Values estimated by a neural network for real and hypothetical materials (not calculations):

Task: estimate the ML-r2SCAN meta-GGA result for the a-HfSiO4/largely disordered Mg3Nb interface (remark: a learned potential made the glass).
Answer: unrelaxed work of separation 1.98 J/m²

Task: estimate the ML-r2SCAN meta-GGA result for V3Y on amorphous Al2O3 (remark: a learned potential made the glass).
Answer: unrelaxed work of separation 3.27 J/m²

Task: estimate the ML-r2SCAN meta-GGA result for the a-Al2O3/HfAg interface (remark: a learned potential made the glass).
Answer: unrelaxed work of separation 1.51 J/m²

Task: estimate the ML-r2SCAN meta-GGA result for Bi3Hf on amorphous SiO2 (remark: a learned potential made the glass).
Answer: unrelaxed work of separation 0.08 J/m²

Q: What does ML-r2SCAN meta-GGA give for the a-HfO2/Rh3Pt interface (remark: a learned potential made the glass)?
A: The unrelaxed work of separation is 1.66 J/m².

Q: What does ML-r2SCAN meta-GGA give for the a-HfO2/crystalline La3Zr interface (remark: a learned potential made the glass)?
A: The unrelaxed work of separation is 3.40 J/m².

Q: What does ML-r2SCAN meta-GGA give for the a-HfSiO4/Ta3Zr interface (remark: a learned potential made the glass)?
A: The unrelaxed work of separation is 2.42 J/m².

Q: What does ML-r2SCAN meta-GGA give for the a-HfO2/Cr3Nb interface (remark: a learned potential made the glass)?
A: The unrelaxed work of separation is 3.07 J/m².

Q: What does ML-r2SCAN meta-GGA give for crystalline Ir3La on amorphous HfO2 (remark: a learned potential made the glass)?
A: The unrelaxed work of separation is 2.99 J/m².

Q: What does ML-r2SCAN meta-GGA give for the a-Al2O3/Cd3Co interface, interfacial oxygen 2 nm⁻² (remark: a learned potential made the glass)?
A: The unrelaxed work of separation is 1.54 J/m².

Q: What does ML-r2SCAN meta-GGA give for Ni3Ti on amorphous Al2O3 with 2 O/nm² between them (remark: a learned potential made the glass)?
A: The unrelaxed work of separation is 2.66 J/m².

Q: What does ML-r2SCAN meta-GGA give for the a-Al2O3/crystalline TaWN2 interface (remark: a learned potential made the glass)?
A: The unrelaxed work of separation is 1.18 J/m².